ML estimates for known or invented materials (not calculations):

With ML-r2SCAN+rVV10 with HSE06 band edges, we obtain for a film of Ir2P(111) (Fm-3m) on CaSO4(010) (Cmcm), lattice match 4 (remark: this method failed a lab check) a barrier height ΦBn of 4.07 eV.

Calculations on a film of Gd2BiO2(001) (I4/mmm) on SiO2(001) (P4_12_12) with ML-r2SCAN+rVV10 with HSE06 band edges (remark: this method failed a lab check; 4f levels left out) yield a barrier height ΦBn of 2.48 eV.

With ML-r2SCAN+rVV10 with HSE06 band edges, we obtain for a film of ScB2(0001) (P6/mmm) on Cu2GeSe3(010) (Cc) (remark: this method failed a lab check) a barrier height ΦBn of -0.19 eV.

Calculations on a film of WN(10-12) (P-6m2) on HfO2(001) (P4_2/nmc) with ML-r2SCAN+rVV10 with HSE06 band edges (remark: this method failed a lab check) yield a barrier height ΦBn of 1.83 eV.